Ca$_4$Zn$_{14}$InAsPd in P6$_3$/mmc by ML-r2SCAN meta-GGA → states at the Fermi level 0.330 per eV per atom
AgMg$_2$Sr$_9$ in Cmmm by ML-r2SCAN meta-GGA → states at the Fermi level 1.00 per eV per atom
ZnNiLaGe$_2$ in P4/nmm by ML-r2SCAN meta-GGA → states at the Fermi level 0.311 per eV per atom
Fe$_4$In$_4$Ti$_5$Zr$_2$Y in P4/mbm by ML-r2SCAN meta-GGA → states at the Fermi level 0.582 per eV per atom
Sn$_7$Ag$_3$MgCa$_9$Sr$_2$ in R3m by ML-r2SCAN meta-GGA → states at the Fermi level 0.356 per eV per atom
Ca4Cu2Ga5 in P2/m by ML-r2SCAN meta-GGA → states at the Fermi level 0.454 per eV per atom
Nb5FePb3 in P63/mcm by ML-r2SCAN meta-GGA → states at the Fermi level 0.585 per eV per atom
Ga6CuZn5 in Immm by ML-r2SCAN meta-GGA → states at the Fermi level 0.289 per eV per atom
Ni$_2$LiSeS in P3 by ML-r2SCAN meta-GGA → states at the Fermi level 0.468 per eV per atom
Ca6CuCo2 in Immm by ML-r2SCAN meta-GGA → states at the Fermi level 0.626 per eV per atom
TaGe in Cmcm by ML-r2SCAN meta-GGA → states at the Fermi level 0.411 per eV per atom
Rh$_2$CoLa$_8$As in P2/m by ML-r2SCAN meta-GGA → states at the Fermi level 0.77 per eV per atom